# Predictions of a model fitted to DFT

According to ML-r2SCAN+rVV10, glassy (SiO2)0.543(B2O3)0.156(TiO2)0.301 (remark: a learned potential made the glass) has a ΔEf of -2.92 eV atom⁻¹.